Learned estimates of DFT results for possibly hypothetical materials (not simulated directly).

ML-r2SCAN, quasi-harmonic to first order run on YbCuO2 in P1 finished: mean linear thermal expansion coefficient at 300 K from r2SCAN = 7 10⁻⁶/K
ML-r2SCAN with HSE06 band edges run on diamond(111)/MgEr interface (remark: this method failed a lab check; 4f levels left out) finished: φBn = 4.2 eV
ML-r2SCAN run on amorphous tungsten tin oxide (Sn/(W+Sn) = 0.47) (remark: a learned potential made the glass) finished: low-frequency dielectric constant = 12
ML-HSE06 run on Ga₄Y₃P₉H₆O₃₆ in No. 82 finished: predicted electronic band gap = 7.1 eV
ML-r2SCAN run on amorphous S91Mg9 oxynitride with 17% N (remark: a learned potential made the glass) finished: predicted energy gap including band tails = 3.3 eV
ML-r2SCAN+U run on HgFeCr₅Sc₅F₃₄ in No. 9 (remark: without LO-TO splitting) finished: highest optical phonon frequency at Γ = 675 cm⁻¹
ML-r2SCAN run on CuCo₃In₈Se₈N₄ in No. 6 finished: clamped-ion permittivity ε∞ computed with the r2SCAN functional = 10
ML-r2SCAN+rVV10 with HSE06 band edges run on fcc Ag(100)/cubic Sc₂O₃(110) interface (remark: this method failed a lab check) finished: φBn = 2.4 eV